compound & space group & system & method & result \\
\hline
Al$_5$ZnFe$_4$Co$_4$Ni$_{10}$ & R3, No. 146 & - & ML-DFT-r2SCAN & interband ε$_2$ averaged over 800–2500 nm 25.2 \\
rubidium sodium vanadium oxide (Rb$_2$NaVO$_4$) & Cmc2$_1$, No. 36 & at T = 300 K & ML-DFT-r2SCAN & upper cut-off frequency enclosing 90% of the integrated spectral thermal conductivity κ(ω) 158 cm⁻¹ \\
barium calcium chromium selenide (BaCa$_{12}$CrSe$_{11}$) & P4/nmm, No. 129 & - & ML-DFT-r2SCAN & θ$_D$ (from mean phonon frequency) 275 K \\
SrMgAl3Ga4Ag & Pmmn & - & ML-DFT-r2SCAN & interband ε$_2$ averaged over 800–2500 nm 50.8 \\
Cu4Au5Ga & P4/mmm & - & ML-DFT-r2SCAN & θ$_D$ (from mean phonon frequency) 208 K \\
K$_2$MgGeTe$_4$ & I-42m, No. 121 & - & ML-r2SCAN+rVV10 shifted to the HSE06 gap & direct absorption edge (α = 10 μm⁻¹) 2.57 eV \\
Sr-In-Cu-Ag compound Sr$_6$InCu$_2$Ag & P4/mmm, No. 123 & - & ML-DFT-r2SCAN & bulk modulus B 23 GPa \\
La$_2$SnH$_3$N$_4$ & C2, No. 5 & - & ML-DFT-r2SCAN & average phonon wavenumber 686 cm⁻¹ \\
BaNiRhSb2 & I-4m2 & - & ML-DFT-r2SCAN & bandgap calculated with spin–orbit coupling (SOC) 0.00 eV \\
zinc vanadium oxide (Zn$_2$V$_3$O$_8$) & C2/m, No. 12 & - & ML-r2SCAN+U & predicted dE_g^dir/d ln V 1.32 eV \\
La-Zr-Sc-W compound La$_3$Zr$_4$Sc$_3$W$_4$ & P4mm, No. 99 & - & ML-DFT-r2SCAN & negative of the ratio of the real to the imaginary part of the permittivity at 633 nm 0.18 \\
Mg5ZnO6 & C2/m & - & ML-DFT-r2SCAN & E$_b$ (electron polaron) 147 meV \\
VCr3 & Cmcm & - & ML-DFT-r2SCAN & elastic modulus 195 GPa \\
Sc-Co-Cu-Ni compound Sc$_{24}$Co$_4$Cu$_{15}$Ni$_5$ & Cmmm, No. 65 & - & ML-DFT-r2SCAN & elastic stiffness C44 46.4 GPa \\
Ni(111) deposited on B-terminated TiB$_2$(0001) & - & - & ML-r2SCAN+rVV10 & interfacial distance 1.73 Å \\
TlV$_3$O$_6$(SeO$_3$)$_2$ & P-3m1, No. 164 & - & ML-r2SCAN shifted to the HSE06 gap & Abbe's number 15.6 \\